compound	symmetry	functional	direct absorption edge (α = 10 μm⁻¹) [eV]
Sr4MgTa2Mn5W2O21	R3m, rhombohedral	ML-r²SCAN+U shifted to the HSE06 gap	3.76